Rough figures, taken from calculations and perturbed at random

monoclinic ZrO2, Al on Zr's site next to Al on Zr's site
functional: approximate HSE06
energy lowering upon pairing, Al_Zr(-1) + Al_Zr(-1) → Al_Zr–Al_Zr(-2): -0.09 eV

polar orthorhombic HfO2 (space group Pca21), Y on the Hf sublattice immediately neighbouring Y at a site normally held by Hf
functional: approximate HSE06
remark: the host may rearrange around Y_Hf–Y_Hf(+2); the host may rearrange around Y_Hf(+1)
charge-conserving binding energy for Y_Hf(+1) + Y_Hf(+1) → Y_Hf–Y_Hf(+2): 0.37 eV

C (space group Fd-3m), one S atom in place of a host C atom and Sn at a site normally held by C on neighbouring sites
functional: approximate HSE06
remark: S_C–Sn_C(-2) has rearranged away from the named sites; the host may rearrange around S_C–Sn_C(-2); S_C–Sn_C(-2) may not be converged
binding energy (positive if they attract) (Fermi level at the conduction band's bottom): 1.68 eV

β-Ga2O3, substitutional S on the O site immediately neighbouring one Si atom in place of a host Ga atom
functional: approximate HSE06
remark: S_O–Si_Ga(+7) may not be converged; S_O–Si_Ga(+5) has rearranged away from the named sites; S_O–Si_Ga(+5) may not be converged; the host may rearrange around S_O–Si_Ga(+5); the host may rearrange around S_O–Si_Ga(+7)
+7/+5 ionization level above the VBM: 0.16 eV

4H-SiC, S in place of one C atom
functional: approximate HSE06
thermodynamic +2/+1 level above the valence band: 2.12 eV

BeO, interstitial Ag atoms, q = 0, wurtzite, unpaired electrons: 1
functional: approximate HSE06
migration barrier (within the (0 0 1) plane): 1.78 eV

wurtzite GaN (space group P63mc), extra, interstitial F atom beside In on the Ga site
functional: approximate HSE06
remark: In_Ga–F_i(+1) is lower with its parts further apart; In_Ga–F_i can rearrange into a lower defect; the host may rearrange around In_Ga–F_i(+1)
transition level above valence band (+1/-1): 0.54 eV

α-quartz SiO2, V_O vacancy next to a H_i interstitial
functional: approximate HSE06
binding energy of the neutral pair: 1.16 eV

silicon, C at a Si site next to a Cu_i interstitial
functional: approximate HSE06
remark: the host may rearrange around C_Si–Cu_i(-1)
binding energy associated with C_Si(0) + Cu_i(0) + e⁻ → C_Si–Cu_i(-1): 0.61 eV

cubic Y2O3 (space group Ia-3), vacancy on the Y site beside a Ge atom occupying an Y site
functional: approximate HSE06
remark: Ge_Y–v_Y(-4) may not be converged
transition level above valence band (-2/-4): 4.35 eV

w-AlN, Ca on the Al sublattice paired with a single Zr atom replacing Al at nearest-neighbour distance
functional: approximate HSE06
binding energy (positive if they attract) (Ca_Al(+1) + Zr_Al(+1) → Ca_Al–Zr_Al(+2)): -0.17 eV

InGaZnO4 (space group P2/m), vanadium migration by the interstitial mechanism, ordered crystalline, charge +2, unpaired electrons: 3
functional: approximate HSE06
remark: In r2SCAN a form with the displaced host atom further from the guest, or the host further rearranged, lies up to 0.3 eV below the lowest compact form; At the lowest form or the saddle a carrier is only weakly bound, and spreads over much of the supercell
migration energy along [0 1 0]: 1.31 eV

TiO2, interstitially diffusing F with charge +1, anatase
functional: approximate r2SCAN
remark: At the highest saddle the closed shell isn't the lowest electronic state
migration barrier (within the (0 0 1) plane): 3.12 eV

CaF2 (space group Fm-3m), Y at a Ca site beside substitutional La on the Ca sublattice
functional: approximate HSE06
remark: the host may rearrange around La_Ca–Y_Ca(-1); the host may rearrange around La_Ca–Y_Ca(-2); at or just beyond a band edge in HSE06
CBM-referenced depth of ε(-1/-2): -0.38 eV

rock-salt MgO, Al on Mg's site next to interstitial H
functional: approximate HSE06
ε(+2/0) − E_V: 4.26 eV

GeO2 (space group P3121), +3 state of mobile interstitial La, α-quartz
functional: approximate r2SCAN
activation energy for migration (along [0 0 1]): 0.26 eV